Approximate values from a learned model for possibly hypothetical materials (not first-principles results).

With ML-r2SCAN+rVV10, we obtain for Mo$_{2}$C(010) [Pbcn]/InP(110) [F-43m] a shortest distance across of 2.16 Å.